Estimated by a model fitted to DFT

With ML-r2SCAN+rVV10, we obtain for Cmcm ScSi(001) on P21 HfZrO4(001) [ferroelectric hafnia (100)] (remark: this method failed a lab check: work of separation) a work of separation of 1.47 J/m².
Calculations on Pm-3m Sr3SnO(100) on top of Pnna GeAsSe(001) with ML-r2SCAN+rVV10 (remark: this method failed a lab check: work of separation) yield a work of separation of 1.31 J/m².
Calculations on P-31c Ti6O(0001) on Fm-3m LaMg3(111) with ML-r2SCAN+rVV10 yield a work of separation of 2.72 J/m².
Calculations on the interface between Y(0001) and CaF2(111) (fluorite structure) with ML-r2SCAN+rVV10 (remark: this method failed a lab check: a work of adhesion's change between two substrates) yield a work of separation of 0.72 J/m².
Calculations on P42/mnm RuO2(101) on top of Fm-3m Ni(111) with ML-r2SCAN+rVV10 yield a work of separation of 2.57 J/m².
Calculations on Pm-3m TbZn(110) on top of P-3m1 Ba3MgNb2O9(11-20) with ML-r2SCAN+rVV10 (remark: this method failed a lab check: work of separation) yield a work of separation of 1.6 J/m².
Calculations on I4/mcm Ir3Si(001) on top of Pm-3n Nb3Pt(110) with ML-r2SCAN+rVV10 yield a work of separation of 5.8 J/m².
With ML-r2SCAN+rVV10, we obtain for F-43m TbNiSb(110) on Pa-3 MgSe2(110) a work of separation of 1.84 J/m².
Calculations on I4/mmm WSi2(001) on top of Cmce Ba2PdF6(100) with ML-r2SCAN+rVV10 (remark: this method failed a lab check: work of separation) yield a work of separation of 1.78 J/m².
With ML-r2SCAN+rVV10, we obtain for Im-3 IrAs3(110) on top of Pm-3m RbCaF3(110) a work of separation of 0.61 J/m².
With ML-r2SCAN+rVV10, we obtain for C2/m NbTe2(10-1) on Pnnm CuSe2(010) a work of separation of 0.37 J/m².
Calculations on P63/mmc Cr2AlC(10-10) on top of P4/nmm BaHfN2(001) with ML-r2SCAN+rVV10 (remark: this method failed a lab check: work of separation) yield a work of separation of 1.1 J/m².
With ML-r2SCAN+rVV10, we obtain for Fm-3m Pb(111) on top of P-3m1 Ge2Sb2Te5(0001) (remark: this method failed a lab check: work of separation) a work of separation of 0.44 J/m².
Calculations on Fdd2 Ba3P4(010) on top of Pmn21 Cu2HgSiS4(010) with ML-r2SCAN+rVV10 yield a work of separation of 0.75 J/m².
Calculations on P-6m2 ZrTe(10-11) on P3121 GeO2(10-10) with ML-r2SCAN+rVV10 (remark: this method failed a lab check: work of separation) yield a work of separation of 3.34 J/m².
Calculations on P4/mmm TiAl(110) on top of Fm-3m PaAs(100) with ML-r2SCAN+rVV10 yield a work of separation of 2.62 J/m².
Calculations on R-3m Bi4Se3(0001) on top of P63/mmc MoS2(0001) with ML-r2SCAN+rVV10 (remark: this method failed a lab check: work of separation) yield a work of separation of 0.32 J/m².
Calculations on I-42d CaGeN2(001) on top of F-43m SiGe(110) with ML-r2SCAN+rVV10 yield a work of separation of 2.05 J/m².
Calculations on I41/amd YSi2(101) on top of Pm-3m TbMg(100) with ML-r2SCAN+rVV10 yield a work of separation of 2.58 J/m².
Calculations on I4/mcm Hf2Si(001) on top of I4/m Ta4N5(001) with ML-r2SCAN+rVV10 yield a work of separation of 3.98 J/m².
Calculations on the interface between Pt(001) and MoN(10−11) (δ-MoN structure) with ML-r2SCAN+rVV10 (remark: this method has passed no lab check, and failed one on pairs that react) yield a work of separation of 3.66 J/m².
Calculations on Fm-3m Cu(100) on top of Pm-3m LaZn(110) with ML-r2SCAN+rVV10 yield a work of separation of 2.63 J/m².
Calculations on Fm-3m NbN(100) on top of Cmcm TaB(010) with ML-r2SCAN+rVV10 yield a work of separation of 3.63 J/m².
Calculations on P21/m Pt6Si5(001) on top of P63/mmc Re(0001) with ML-r2SCAN+rVV10 yield a work of separation of 4.38 J/m².